# Values estimated by a neural network for materials that may not exist (not calculations)

Calculations on BiOF in P4/nmm with ML-r2SCAN+rVV10 yield a K/G of 2.8.
With ML-r²SCAN, we obtain for Co3In2S7 in #11 a K/G of 2.2.
With ML-r²SCAN, we obtain for Y2Zr2Si2Bi in #139 a K/G of 1.8.
With ML-r²SCAN, we obtain for PbPdMn in #189 a K/G of 4.1.
With ML-r²SCAN, we obtain for Mn2AuSr8 in #12 a K/G of 2.0.
With ML-r²SCAN, we obtain for Pd3Y4La2C30 in #63 a K/G of 2.2.
With ML-r²SCAN, we obtain for SrLaMn2Co2Ge3Sb in Cm a K/G of 1.5.
With ML-r²SCAN, we obtain for Pt8LaCaB2 in #191 a K/G of 2.7.